Output of a DFT surrogate for real and hypothetical materials (not calculations).

With ML-DFT-HSE06, we obtain for the (0001) surface of FrSbTe2 (R-3m) (from the bulk band edges) an E_vac − E_VBM of 2.21 eV.
Calculations on the (112) surface of Ca3TiO5 (I4/mcm) (from the bulk band edges) with ML-DFT-r2SCAN yield an E_vac − E_VBM of 3.15 eV.
With ML-DFT-HSE06, we obtain for a (10-1)-oriented Sb4Se3Te3 surface (#11) (from the bulk band edges) an E_vac − E_VBM of 5.06 eV.
With ML-DFT-r2SCAN, we obtain for a (110)-oriented Mg2OS surface (#122) (from the bulk band edges) an E_vac − E_VBM of 6.17 eV.